YCoRuSi2 (yttrium cobalt ruthenium silicide) (I-4m2); ML-r²SCAN; bulk modulus 158 GPa
SrGeN2 (P21/c), Ge_N, in the growth that favours it most; ML-r2SCAN with HSE06 band edges (remark: further charges may be stable); formation energy with Fermi level in mid gap 3.2 eV
BiInTe (bismuth indium telluride) (Pbam); an ML model of an optimally tuned hybrid with spin-orbit coupling; predicted band gap 0.7 eV
Re (0001) bonded to RuO2 (100); ML-r2SCAN+rVV10 (remark: this method failed a lab check); work of separation 3.4 J/m²
melt-quenched amorphous 87.6GeO2-9.3TiO2-3.1Y2O3 (mol%); ML-r²SCAN (remark: a learned potential made the glass); predicted gap with tail states 3.7 eV
AlGaN (Al content 75%)–InAlN (In content 18.75%) heterointerface, strained to InN (0001); ML-HSE06+SOC (remark: this method failed a lab check); hole barrier from the first layer into the second 0.0 eV
La2PdO5 (lanthanum palladium oxide) (I4/m), (310) face; ML-r²SCAN; surface energy 0.9 J/m²
KZn6Ru6Al2Bi2 (P-4m2); ML-r²SCAN; shear modulus 31 GPa
SrCuSi3 (strontium copper silicide) (I4mm); ML-r²SCAN; resistivity at 300 K 16 μΩ cm
Ac2La9YCr12O48 (C2/c); ML-r2SCAN+U; mean electron mass 16 electron masses
Hf5Ir3B (P63/mcm); ML-r²SCAN; energy of formation -0.8 eV per atom
zinc in iridium at 700 K; ML-r²SCAN; free energy of segregation to grain boundaries -0.3 eV
Si channel with an a-Si0.9Zn0.1O1.9 dielectric; ML-r2SCAN with hybrid band edges (remark: a learned potential made the glass; this method failed a lab check); electron barrier 2.6 eV
monolayer α-In2Se3 (octahedral In down) contacted by Td-MoTe2; ML-r2SCAN+rVV10 with HSE06 band edges (remark: this method failed a lab check); electron barrier -0.2 eV
amorphous Sb52Se28S20; ML-r2SCAN+rVV10 (remark: a learned potential made the glass); formation energy -0.1 eV/atom
La3ScAs4 (P2/c); ML-r2SCAN+rVV10; plasma frequency 0.7 eV
RhGeTe (Pbca), As_Te; ML-r2SCAN with HSE06 band edges (remark: further charges may be stable); transition level above valence band (0/-1) 0.0 eV
La-Pd-Cd compound LaPd2Cd3 (P6/mmm), (11-20) face; ML-RPBE; adsorption energy of H by RPBE -0.2 eV
Ti3O (0001) (P-31c) grown on MoS2 (0001) (P63/mmc); ML-r2SCAN+rVV10 (remark: this method failed a lab check); work of separation 2.3 J/m²
Ta2Te4O13 (P-1); ML-HSE06; predicted band gap 4.3 eV
RbTbP4O12 (P21/c); ML-HSE06 (remark: 4f levels left out); predicted band gap 7.6 eV
β-Al1.25Ga0.75O3/β-Al0.5In0.5GaO3 on β-Al0.5Ga1.5O3(010); an ML model of a dielectric-dependent hybrid+SOC (remark: this method failed a lab check); electron barrier from the first layer into the second -1.5 eV
LaScO3–SrHfO3 heterointerface, strained to PbHf0.75Ti0.25O3 (001); an ML model of a dielectric-dependent hybrid+SOC (remark: this method failed a lab check); hole barrier from the first layer into the second 0.5 eV
CaRu3P6Te2O24 (P1); ML-r2SCAN+U; energy of formation -2.0 eV per atom